Calculated results with some random noise added

We ran approximate r2SCAN on C migration by the interstitial mechanism in Si (Fd-3m) (diamond-cubic, charge 0) and found that its energy barrier for three-dimensional migration is 0 eV.
When C on N's site next to Mn on Ga's site in wurtzite GaN (P63mc) is calculated with approximate HSE06, the E(-2/-1) - E_VBM is 2.88 eV.
When the N–As complex (N_O–As_Ge) in rutile germanium oxide (No. 136) is calculated with approximate HSE06, the pair binding energy (As_Ge[+1] + N_O[-1] -> (As_Ge-N_O)[0], positive if bound) is 0.81 eV.
When V_P-mediated N_P diffusion in zinc-blende indium monophosphide (No. 216) (charge state -1) is calculated with approximate HSE06, the energy barrier for three-dimensional migration is 2.04 eV.